ML-r²SCAN+U predicts that Sr2CuO2IBr [I4mm] has an estimated band gap Eg of 1.05 eV. ML-r²SCAN+rVV10 predicts that the (001) facet of lanthanum hafnium arsenide La₄HfAs₅ [I4] has a surface energy σ of 0.82 J/m2. ML-r2SCAN predicts that a CdHf/HfSiO₄ stack, with 7 O/nm² at the interface (remark: a learned potential made the glass; this method failed a lab check) has an eWF of 4.13 eV. ML-r2SCAN gives the hafnium lanthanum antimonide HfLaSb₂ [Amm2] a bulk resistivity at room temperature of 57 μΩ cm. an ML model of the study of adsorption in HSE06+D4 (starting from r²SCAN+rVV10's structures) gives the (112̄0) facet of Ca2 O1 Sb1 [R3̄m] an energy change on hydrogen adsorption using the HSE06 hybrid functional with Grimme's D4 dispersion of -0.34 eV. ML-r2SCAN predicts that the platinum aluminum niobium oxide PtAlNbO₆ [P2₁2₁2] has a conduction-band effective mass of 1.48 m₀. ML-r2SCAN gives Al2Ni6AgO12 [P-1] a bulk modulus B0 of 186 GPa. ML-HSE06 gives the (010) facet of strontium lutetium copper selenide SrLuCuSe₃ [Cmcm] (from the bulk band edges) a valence band maximum below the vacuum level of 3.24 eV. ML-r2SCAN gives amorphous SiO2/HfO2 with an oxide layer of 50% Ga and 50% Tl (remark: a learned potential made the glass; this method failed a lab check; the HfO2 is largely crystalline) a gate threshold voltage shift of -0.747 V. an ML model of the study of adsorption in HSE06 (starting from r²SCAN+rVV10's structures) predicts that the (110) facet of Fe-Ru-Al compound Fe₂RuAl₃ [P4/mmm] has a HSE06 adsorption energy of S of -2.12 eV. ML-HSE06+SOC predicts that the interface of In₀.₀₆₂₅Ga₀.₉₃₇₅As₀.₂₅Sb₀.₇₅ with AlAs, strained to Al₀.₈₇₅Ga₀.₁₂₅P₀.₆₈₇₅Sb₀.₃₁₂₅ (110) (remark: this method failed a lab check) has a valence band offset ΔEv (positive if lower in the second layer) of 1.54 eV. an ML model of the study of a defect (r²SCAN, against HSE06's band edges) gives a B interstitial defect in ordered HfGe₀.₅Si₀.₅O₄ [I4̄] (remark: further charges may be stable) a formation energy of the defect with the Fermi level at mid-gap, under growth conditions that favour it of 4.24 eV. ML-r2SCAN predicts that the (001) facet of Li-Ga compound Li₃Ga [P4/mmm] has an electron work function of 2.95 eV. ML-r2SCAN gives the (100) facet of platinum zirconium oxide PtZrO₄ [P2₁2₁2] a surface energy σ of 1.63 J/m2. ML-r2SCAN gives the La-Ti-Fe-Pt compound La₃TiFe₃Pt [P6/mmm] a bulk modulus B0 of 68 GPa. ML-r²SCAN with HSE06 band edges predicts that a S antisite on the Ge site in Ge1 Mg2 S4 [Pnma] (remark: further charges may be stable) has an ε(+/0) − Ev of 1.22 eV.